Surrogate-model predictions

formula & symmetry & theory & predicted energy band gap [eV] \\
\hline
C7HClKNO4 & #14 & ML-HSE06+D3 & 2.89 \\
BaSr8Cd3S3O9 & #15 & ML-DD-r2SCANH with spin-orbit coupling & 4.12 \\